ML estimates for real and hypothetical materials:

Within ML-r2SCAN+rVV10, the Sn4PS2(010) surface (Cmcm, orthorhombic) is found to have a work function of 4.25 eV. Paired Co-on-V and V-on-Co antisites in CoV2SnO7 (P-1, triclinic) (charge: 0) was studied in ML-r2SCAN+U, where its antisite pair formation energy (nearby sites) equals 1.14 eV. Within ML-HSE06 + spin-orbit coupling, the InAs/In0.5625Al0.4375As0.75Sb0.25 heterojunction on In0.75Al0.25As(001) (remark: this method failed a lab check) is found to have a conduction band offset ΔEc (positive if lower in InAs) of 0.65 eV. the scandium iodide(10-10) surface (P-3c1, trigonal) (from the bulk band edges) was studied in ML-HSE, where its E_vac − E_VBM equals 6.86 eV. Within ML-HSE, Rb3Ge2Br7 (P21/c) is found to have a predicted Eg of 3.40 eV. Within ML-r2SCAN+rVV10, RbKSnSe2S (P-1, triclinic) is found to have an electron band mass of 0.50 m_e. Cu5ZnRuV6O23 (R-3m, rhombohedral) (calculated at 300 K) was studied in ML-r2SCAN+U, where its lattice thermal conductivity without isotope scattering equals 2.10 W m⁻¹ K⁻¹. The (001) surface of Sr2Pd3PtIn4 (P-4m2) was studied in ML-RPBE, where its *CH3 adsorption energy ΔE from RPBE equals 0.88 eV.